Estimates, from a fitted model

Each compound, then its ML-estimated E_g [eV]
Sr2.99Eu0.01Al2O6 (Pa-3, No. 205) = 5.97
Dy0.9La0.1VO4 = 3.62
Al0.54B0.46N = 6.02
KLaMgSe3 = 3.04
Cl1.94N0.06O7 = 5.46
YTl2Ga0.99Te4Rh0.01 = 0.79
Co0.67Ni0.33TiO3 = 2.22
Bi2Se2.47S0.53 = 0.39
In2FeS1.75Se2.25 = 1.17
NaTbSe2 = 2.96
Cr3LaS4 = 0.80
LiCl0.95Br0.05 = 8.78
Mg1.95In0.05Ge = 0.70
CdCu2Sn0.92Si0.08S4 = 1.50
SrCsH3 = 4.52
K2As = 0.64
BiInLu4S9 = 1.76
TlIn0.95Cr0.05Te2 (I4/mcm, No. 140) = 0.74
Zn0.9Cd0.5Se0.5S0.1 = 1.26
Ba2Ca2B3.97Pr0.03O10 = 5.67
Ca2MnMoO6 = 1.48
Pb2MnSm4C12N18 = 2.59
Ag3Hg1.8Zn0.2B3Te8 = 0.93
Tl2ZnSn2S6 = 2.11